Surrogate-model predictions

{"formula": "polar orthorhombic HfO2", "case": "Y_Hf + V_Hf complex [-5]", "xc": "ML-r2SCAN", "energy barrier for diffusion (excluding formation) [eV]": 2.88}
{"formula": "Si3N4", "case": "interstitially diffusing Fe carrying total charge +3, β-phase", "xc": "ML-HSE06", "kinetic barrier to long-range diffusion [eV]": 0.38}
{"formula": "Y3Al5O12", "case": "Sn(i) carrying total charge 0, garnet", "xc": "ML-HSE06", "rate-limiting migration barrier [eV]": 0.7}
{"formula": "C", "case": "mobile interstitial Si, q = +2, diamond-cubic", "xc": "estimated r2SCAN", "migration enthalpy [eV]": 2.69}
{"formula": "Al2O3", "sg": "C2/m", "case": "diffusing Sb interstitials in the 0 charge state, θ-phase", "xc": "ML-estimated HSE06", "migration energy [eV]": 0.25}
{"formula": "ZrO2", "case": "Mg_i^0, monoclinic", "xc": "estimated r2SCAN", "diffusion barrier [eV]": 2.18}
{"formula": "Ge", "sg": "Fd-3m", "case": "molybdenum migration by the vacancy mechanism, diamond-cubic, on Ge's site, paired with a vacancy of Ge, charge -2", "xc": "ML-estimated r2SCAN", "migration barrier [eV]": 1.57}
{"formula": "Rh", "sg": "Fm-3m", "case": "silver migration by the vacancy mechanism, fcc, on Rh's site, paired with a vacancy of Rh", "xc": "ML-predicted r2SCAN", "rate-limiting migration barrier [eV]": 1.82}
{"formula": "ZnS", "case": "Ga_i with charge +1, zinc-blende", "xc": "ML-estimated HSE06", "migration energy [eV]": 0.93}
{"formula": "cubic BN", "case": "Ru interstitial with charge +1", "xc": "ML-r2SCAN", "kinetic barrier to long-range diffusion [eV]": 1.89}
{"formula": "SiC", "sg": "P63mc", "case": "+3 state of N_int, 4H", "xc": "surrogate r2SCAN", "energy barrier for diffusion (excluding formation) [eV]": 1.66}
{"formula": "ZnO", "sg": "P63mc", "case": "+1 state of I(i), wurtzite", "xc": "surrogate r2SCAN", "migration barrier [eV]": 0.6}
{"formula": "CaF2", "sg": "Fm-3m", "case": "Ge migration by the vacancy mechanism, fluorite-type, on Ca's site, paired with a vacancy of Ca, charge -2", "xc": "ML-estimated r2SCAN", "activation energy for migration [eV]": 1.75}
{"formula": "ZrSiO4", "sg": "I41/amd", "case": "vacancy-mediated sulfur diffusion, zircon-type, on O's site, paired with a vacancy of O, charge +2", "xc": "ML-estimated r2SCAN", "diffusion barrier [eV]": 2.34}
{"formula": "NiSi2", "sg": "Fm-3m", "case": "Sr migration by the vacancy mechanism, fluorite-type, on Si's site, paired with a vacancy of Si", "xc": "ML-predicted r2SCAN", "hopping barrier for long-range diffusion [eV]": 2.08}
{"formula": "titania (TiO2)", "sg": "#141", "case": "diffusion of interstitial vanadium, anatase, triply positive", "xc": "estimated r2SCAN", "migration barrier [eV]": 1.18}
{"formula": "LaAlO3", "sg": "R-3c", "case": "Pd interstitial in the +4 charge state, rhombohedral", "xc": "ML-predicted HSE06", "migration enthalpy [eV]": 2.65}
{"formula": "In2O3", "sg": "Ia-3", "case": "Ta(i) in charge state +2, bixbyite", "xc": "ML-r2SCAN", "rate-limiting migration barrier [eV]": 1.72}
{"formula": "bulk 2H-WSe2", "case": "Sn in interstitial configuration, q = 0", "xc": "ML-predicted HSE06", "diffusion barrier [eV]": 1.34}
{"formula": "ZnTe", "case": "substitutional O on the Te sublattice diffusing with a Te vacancy in charge state +2, zinc-blende", "xc": "ML-estimated r2SCAN", "hopping barrier for long-range diffusion [eV]": 1.51}
{"formula": "AlAs", "sg": "F-43m", "case": "interstitial Co atoms in charge state 0, zinc-blende", "xc": "surrogate HSE06", "migration barrier [eV]": 0.43}
{"formula": "GaP", "sg": "F-43m", "case": "O on the P site paired with a P vacancy with charge +2, zinc-blende", "xc": "surrogate r2SCAN", "hopping barrier for long-range diffusion [eV]": 2.65}
{"formula": "W", "sg": "Im-3m", "case": "vacancy-mediated boron diffusion, bcc, on W's site, paired with a vacancy of W", "xc": "estimated r2SCAN", "energy barrier for diffusion (excluding formation) [eV]": 1.82}
{"formula": "BeO", "sg": "P63mc", "case": "Cr interstitial [+3], wurtzite", "xc": "ML-estimated HSE06", "migration enthalpy [eV]": 2.05}
{"formula": "SiO2", "sg": "P3221", "case": "Sr migration by the interstitial mechanism, α-quartz, charge +2", "xc": "estimated HSE06", "energy barrier for diffusion (excluding formation) [eV]": 0.35}
{"formula": "Ga2O3", "case": "La_Ga bound to a nearest-neighbour Ga vacancy with charge -3, β-phase", "xc": "ML-predicted HSE06", "migration barrier [eV]": 2.34}
{"formula": "silicon", "case": "+2 state of interstitially diffusing Ni", "xc": "ML-estimated r2SCAN", "rate-limiting migration barrier [eV]": 0.5}
{"formula": "SnO", "case": "interstitial Lu atoms carrying total charge +3, tetragonal", "xc": "ML-r2SCAN", "hopping barrier for long-range diffusion [eV]": 1.01}
{"formula": "Y2O3", "case": "Cu_i in charge state 0, bixbyite", "xc": "ML-predicted HSE06", "diffusion barrier [eV]": 0.72}
{"formula": "ZnSe", "sg": "F-43m", "case": "Ge on interstitial sites [-2], zinc-blende", "xc": "ML-predicted r2SCAN", "migration barrier [eV]": 0.94}
{"formula": "Ru", "case": "Al_Ru with a neighbouring V_Ru, hcp", "xc": "surrogate r2SCAN", "migration barrier [eV]": 2.13}
{"formula": "MoS2", "case": "Y interstitial carrying total charge +1, bulk 2H", "xc": "ML-predicted r2SCAN", "migration barrier [eV]": 1.53}